{"formula": "trigonal K2LaTi2OsO9", "sg": "P-3m1", "xc": "ML-r2SCAN+U", "effective mass (holes) [m0]": 2.67}
{"formula": "monoclinic Ge12H8CdBr2In2", "sg": "C2/c", "xc": "ML-r2SCAN+rVV10", "effective mass (holes) [m0]": 0.68}
{"formula": "tetragonal Fr2PdI2Cl4", "sg": "I4/mmm", "xc": "ML-r2SCAN+rVV10", "effective mass (holes) [m0]": 0.88}
{"formula": "triclinic LaB2O4Br", "sg": "P-1", "xc": "ML-DFT-r2SCAN", "effective mass (holes) [m0]": 1.88}
{"formula": "AgAlO2", "sg": "Pna21", "xc": "ML-DFT-r2SCAN", "effective mass (holes) [m0]": 4.9}
{"formula": "N18F28Br2", "sg": "P-1", "xc": "ML-r2SCAN+rVV10", "effective mass (holes) [m0]": 15.6}
{"formula": "monoclinic ordered NaSe0.5S1.5", "sg": "C2/m", "xc": "ML-DFT-r2SCAN", "effective mass (holes) [m0]": 1.80}
{"formula": "monoclinic Na2TlYO4", "sg": "P2/m", "xc": "ML-DFT-r2SCAN", "effective mass (holes) [m0]": 2.38}
{"formula": "monoclinic SrPbI4", "sg": "P2/m", "xc": "ML-r2SCAN+rVV10", "effective mass (holes) [m0]": 1.16}
{"formula": "monoclinic C12H11PuN2O", "sg": "C2/c", "xc": "ML-r2SCAN+rVV10", "effective mass (holes) [m0]": 24.1}
{"formula": "monoclinic ZnN4H8Po", "sg": "P21", "xc": "ML-r2SCAN+rVV10", "effective mass (holes) [m0]": 2.49}
{"formula": "Be8GePd3Se9S3", "sg": "Cmc21", "xc": "ML-HSE06 with spin-orbit coupling where it matters, averaged at 300 K, over all directions", "average hole effective mass (HSE06) [m0]": 0.78}
{"formula": "C7H7NO6Sr", "sg": "P-1", "xc": "ML-r2SCAN+rVV10", "effective mass (holes) [m0]": 9.4}
{"formula": "SrMgB2O5", "sg": "P21/c", "xc": "ML-DFT-r2SCAN", "effective mass (holes) [m0]": 9.0}
{"formula": "orthorhombic BaSrY4O8", "sg": "Pmc21", "xc": "ML-DFT-r2SCAN", "effective mass (holes) [m0]": 3.8}
{"formula": "tetragonal K4Mg3ZnAs4", "sg": "P-42m", "xc": "ML-DFT-r2SCAN", "effective mass (holes) [m0]": 0.86}
{"formula": "monoclinic BaSr5O6", "sg": "C2/m", "xc": "ML-DFT-r2SCAN", "effective mass (holes) [m0]": 1.58}
{"formula": "Na2Cu3(SeO3)4", "sg": "P-1", "xc": "ML-r2SCAN+U+rVV10", "effective mass (holes) [m0]": 11.3}
{"formula": "cubic Sc2MoN4", "sg": "Fd-3m", "xc": "ML-DFT-r2SCAN", "effective mass (holes) [m0]": 0.72}
{"formula": "cubic Na3SbTe3", "sg": "P213", "xc": "ML-r2SCAN+rVV10", "effective mass (holes) [m0]": 2.85}
{"formula": "triclinic Li18H26Mo4N6O14", "sg": "P-1", "xc": "ML-r2SCAN+rVV10", "effective mass (holes) [m0]": 20.9}
{"formula": "monoclinic Cs2GaP3O10", "sg": "P21/c", "xc": "ML-DFT-r2SCAN", "effective mass (holes) [m0]": 18.4}
{"formula": "Sc6Bi4I3Br5N2O10", "sg": "P-1", "xc": "ML-r2SCAN, averaged at 300 K, over all directions", "direction-averaged hole mass [m0]": 2.22}
{"formula": "C13H13BrN4O", "sg": "P-1", "xc": "ML-r2SCAN+rVV10", "effective mass (holes) [m0]": 8.3}
{"formula": "tetragonal AgZn2InSe4", "sg": "I-42m", "xc": "ML-HSE06 + SOC", "effective mass (holes) [m0]": 0.66}
{"formula": "AgCu7In8S16", "sg": "I-4", "xc": "ML-HSE06 with spin-orbit coupling where it matters, averaged at 300 K, over all directions", "average hole effective mass (HSE06) [m0]": 1.16}
{"formula": "CsFr2K3I6", "sg": "C2/m", "xc": "ML-DFT-r2SCAN", "effective mass (holes) [m0]": 3.4}
{"formula": "monoclinic Mg2GeZrN4", "sg": "C2/c", "xc": "ML-DFT-r2SCAN", "effective mass (holes) [m0]": 1.04}
{"formula": "K3PO3S", "sg": "R3c", "xc": "ML-DFT-r2SCAN", "effective mass (holes) [m0]": 20.4}
{"formula": "CdH12C13N12O5", "sg": "P1", "xc": "ML-r2SCAN+rVV10", "effective mass (holes) [m0]": 8.8}
{"formula": "orthorhombic Ca2CdBi2", "sg": "Cmc21", "xc": "ML-r2SCAN+rVV10", "effective mass (holes) [m0]": 0.248}
{"formula": "rhombohedral Si12H14BiCl5N2", "sg": "R3m", "xc": "ML-r2SCAN+rVV10", "effective mass (holes) [m0]": 1.73}